# Estimates from a network trained on simulations for real and hypothetical materials (not simulated directly)

formula & space group & system & functional & remark & result \\
\hline
BaSe & Fm-3m & - & ML-r²SCAN+rVV10 & - & E$_{form}$ -2.4 eV/atom \\
Zr$_{4}$PH$_{2}$C$_{2}$ & P$\bar{4}$m2, no. 115 & - & ML-DFT (r2SCAN) & - & electron-phonon resistivity at 300 K 24 micro-ohm cm \\
(110) α-Ta$_{3}$P surface & - & - & ML-DFT (r2SCAN) & - & surface energy γ 2.2 J/m2 \\
In(101)–O-ended delafossite-structured PtCoO$_{2}$(01$\bar{1}$1) interface & - & - & ML-r²SCAN+rVV10 & this method failed a lab check & work of interfacial separation per unit area 2.0 J/m2 \\
a-SiO$_{2}$/a-HfO$_{2}$ (oxide layer: 50% Tm + 50% Sn) & - & - & ML-DFT (r2SCAN) & a learned potential made the glass; this method failed a lab check; the HfO2 is largely crystalline & shift in threshold voltage -0.14 V \\
(116) PdPt$_{2}$ surface & I4$_{1}$/amd, no. 141 & - & ML-DFT (r2SCAN) & - & H adsorption energy (r2SCAN) -0.6 eV \\
(0001) In$_{6}$WO$_{12}$ surface & R$\bar{3}$, no. 148 & - & ML-DFT (r2SCAN) & - & surface energy γ 0.8 J/m2 \\
Mn & I$\bar{4}$3m, no. 217 & Ti as a dilute alloying solute & ML-DFT (r2SCAN) & - & enthalpy of dissolution of the solute from its elemental form -0.5 eV \\
TeS$_{2}$ & Ama2, no. 40 & - & ML-DFT (r2SCAN) & - & isotopically pure average lattice thermal conductivity at 300 K (r2SCAN, BTE) 1.2 W/m-K \\
tetragonal Rb$_{2}$HgO$_{2}$(110)/monoclinic LuTaO$_{4}$(010) heterointerface & - & - & ML-r²SCAN+rVV10 with HSE06 band edges & - & valence band offset (film relative to the substrate) 1.3 eV \\
orthorhombic Na$_{2}$S$_{5}$(110)/tetragonal Zr$_{3}$GeO$_{8}$(101) heterointerface & - & - & ML-r²SCAN+rVV10 with HSE06 band edges & - & valence band offset (film relative to the substrate) 2.0 eV \\
InP with an a-Hf$_{0.7}$Dy$_{0.3}$O$_{1.35}$N$_{0.34}$ overlayer & - & - & ML-r²SCAN with hybrid band edges & a learned potential made the glass; this method failed a lab check; 4f levels left out & electron tunneling barrier 2.2 eV \\